Calculated results with some random noise added

crystal; symmetry; system; functional; remark; result
zinc-blende GaAs; F-43m; missing As atom beside Si at a Ga site; approximate HSE06; "Si_Ga–v_As can rearrange into a lower defect; v_As can rearrange into a lower defect"; energy released by the reaction Si_Ga(+1) + v_As(-1) → Si_Ga–v_As(0) 0.7 eV
monoclinic ZrO2; -; single Sr atom replacing Zr directly beside Ge occupying one Zr site; approximate HSE06; "the host may rearrange around Ge_Zr–Sr_Zr(0); the host may rearrange around Sr_Zr(0)"; binding energy for all-neutral constituents 1.29 eV
litharge-type SnO; -; Y_Sn-V_Sn pair; approximate HSE06; -; binding energy in the neutral charge state 1.2 eV
cubic Y2O3; Ia-3; first-neighbour pair formed by Al occupying one Y site and one Ge atom in place of a host Y atom; approximate HSE06; -; binding energy of the -1 complex 0.12 eV
HfZrO4; Pc; Al on Hf's site next to a vacancy of O, an ordered alloy; approximate HSE06; -; binding energy associated with Al_Hf(-1) + v_O(+1) → Al_Hf–v_O(0) 0.82 eV
bixbyite In2O3; Ia-3; Ti substituting for In adjacent to N on the O sublattice; approximate HSE06; -; binding energy (positive if they attract) (Fermi level at mid-gap) 0.65 eV
monoclinic HfO2; -; F on the O site next to Lu in place of one Hf atom; approximate HSE06; -; binding energy with the Fermi level at the conduction band's bottom 0.62 eV
α-quartz SiO2; P3221; C on O's site next to F on O's site; approximate HSE06; "the host may rearrange around C_O–F_O(+3); C_O–F_O(+3) may not be converged"; stabilization energy of the pair in C_O(+2) + F_O(+1) → C_O–F_O(+3) -1.15 eV
β-Ga2O3; C2/m; F occupying one O site immediately neighbouring the Zr_Ga substitutional defect; approximate HSE06; -; binding energy at E_F = the host's own trapped hole's level -0.91 eV
wurtzite GaN; -; complex of a vacant Ga site and an extra, interstitial H atom; approximate HSE06; -; fixed-charge binding energy for v_Ga(-1) + H_i(+1) → v_Ga–H_i(0) 3.29 eV
c-Si; -; Sb_Si-Cl_i complex; approximate HSE06; Sb_Si–Cl_i(+2) is lower with its parts further apart; equilibrium binding energy at mid-gap -0.47 eV
zinc-blende GaP; F-43m; nearest-neighbor pair of Mg at a Ga site and Cd replacing a Ga atom; approximate HSE06; -; complex binding energy, Cd_Ga(-1) + Mg_Ga(-1) + h⁺ → Cd_Ga–Mg_Ga(-1) 0.35 eV
CuAu-type InGaAs2; -; C_As-C_As pair, an ordered alloy; approximate HSE06; -; binding energy evaluated at the valence band's top 1.54 eV
wurtzite AlN; -; Zr-on-Al substitution directly beside substitutional Be on the Al site; approximate HSE06; -; binding energy for E_F pinned at the valence band's top 0.27 eV
zinc-blende InP; F-43m; vacant In site in the first coordination shell of the S-on-P substitution; approximate HSE06; "S_P–v_In(+1) can rearrange into a lower defect; S_P–v_In can rearrange into a lower defect; v_In(0) can rearrange into a lower defect; the host may rearrange around v_In(0); v_In can rearrange into a lower defect"; binding energy of the complex formed via S_P(+1) + v_In(0) → S_P–v_In(+1) 0.13 eV
4H-SiC; -; single O interstitial as a nearest neighbour of Si occupying one C site; approximate HSE06; -; stabilization energy of the pair in Si_C(0) + O_i(0) → Si_C–O_i(0) 0.56 eV
α-Al2O3; -; Ge at a site normally held by Al with La occupying one Al site as its nearest neighbour; approximate HSE06; -; pair binding energy for a Fermi level at mid-gap 0.4 eV
rutile GeO2; -; F at a site normally held by O paired with the Ge monovacancy at nearest-neighbour distance; approximate HSE06; "the host may rearrange around F_O–v_Ge(0); F_O–v_Ge can rearrange into a lower defect; v_Ge(0) can rearrange into a lower defect; the host may rearrange around v_Ge(0); v_Ge can rearrange into a lower defect"; neutral complex dissociation energy 3.81 eV
rhombohedral LaAlO3; R-3c; complex of substitutional hafnium on the aluminum sublattice and a vacancy on the oxygen site; approximate HSE06; -; complex binding energy for total charge -1 0.84 eV
β-Si3N4; -; Mg replacing a Si atom beside Mg substituting for Si; approximate HSE06; Mg_Si–Mg_Si(-4) may not be converged; complex binding energy for total charge -4 -2.36 eV